| Crystal | Space group | Case | Method | Result |
|---|---|---|---|---|
| ZnPtTeO₆ | P4₂nm | - | ML-r2SCAN shifted to the HSE06 gap | direct optical absorption onset E_onset at 10 μm⁻¹ 3.72 eV |
| Na2TlInF6 | R3 | - | ML-r2SCAN meta-GGA | atomization energy per atom with SOC 3.81 eV/atom |
| VP₂O₇ | P2₁ | at T = 300 K | ML-r2SCAN+U | lattice thermal conductivity along [001] 3.23 W m⁻¹ K⁻¹ |
| Li2MgRuO4 | P2/m | (111) surface | ML-r2SCAN meta-GGA | directionally averaged tensile surface stress 1.26 N/m |